Machine-learning estimates, not calculations

InSe (0001) [P6<sub>3</sub>/mmc]/BaSiO<sub>3</sub> (001) stack | surrogate r2SCAN+rVV10 | W<sub>sep</sub>: 0.27 J m-2
cubic GeTe (111)/MoSe<sub>2</sub> (0001) stack | surrogate r2SCAN+rVV10 | W<sub>sep</sub>: 0.3 J m-2
Po (100)/BaZrO<sub>3</sub> (100) stack | surrogate r2SCAN+rVV10 (remark: this method failed a lab check: work of separation) | W<sub>sep</sub>: 0.58 J m-2
TaAs (001)/Ta<sub>2</sub>C (0001) stack | surrogate r2SCAN+rVV10 | W<sub>sep</sub>: 4.59 J m-2
fcc Co (111)/Pb (110) stack | surrogate r2SCAN+rVV10 | W<sub>sep</sub>: 2.01 J m-2
Pbam Ru5Si3(010) on Pnma Sr2Sn(100) | surrogate r2SCAN+rVV10 (remark: this method failed a lab check: work of separation) | W<sub>sep</sub>: 1.92 J m-2
CrB (111)/RbTbSe<sub>2</sub> (10-11) stack | surrogate r2SCAN+rVV10 (remark: this method failed a lab check: work of separation) | W<sub>sep</sub>: 0.85 J m-2
Pm-3m ScRh3(100) on C2/c Y2MoO6(100) | surrogate r2SCAN+rVV10 (remark: this method failed a lab check: work of separation) | W<sub>sep</sub>: 2.18 J m-2